Wherever a method is named below, the value is a machine-learned estimate of what it would give, not a calculation or measurement. Some random noise has been added.

At the surrogate r²SCAN level, the relaxed adhesion energy (work per area to split the interface, minimized over which surface keeps the impurity) for the TiAl(101)/Ti-terminated Ti5Si3(10-11) (Mn5Si3 type) interface after the addition of sulfur impurities at 3.3e14 cm⁻² (remark: not checked against measurements) is 2.0 J m⁻².
The surrogate HSE06 functional places the total vacancy-dopant binding energy for a vacancy decorated with two C and two As on adjacent substitutional sites in elemental silicon (remark: all defects neutral) at 4.74 eV.
Evaluating the interstitial detachment energy (cost of moving the added interstitial far from the cluster, all species neutral) for the defect in α-Ge made by adding the Ag_i defect to a single Mg4V defect with surrogate HSE06 gives 3.0 eV.
Within the surrogate r²SCAN approximation, the relaxed film-substrate work of separation for MoO2(100) (tugarinovite type) covered first with 1.3e15 atoms/cm² of hydrogen and then with Ag(001) (remark: not checked against measurements) takes the value 0.6 J m⁻².
Based on surrogate r2SCAN+rVV10, the interfacial work of separation (both surfaces relaxed, impurity retained by the one that binds it more strongly) for the Ta(110)/Sc2O3(110) (bixbyite type) interface after the addition of an amount of hydrogen equivalent to 0.44 ML (remark: this method failed a lab check: a work of adhesion's change between two substrates) is estimated at 1.6 J m⁻².
Surrogate r²SCAN puts the best-site segregation energy for tellurium occupying one Si site at an interface site in the Zr5Si3/Si(111) stack (remark: an idealized interface) at -2.0 eV.
Going by surrogate r²SCAN, the dopant segregation energy for chlorine at an interstitial site at the PtGe2/Ge(001) interface (remark: an idealized interface) should be -1.59 eV.
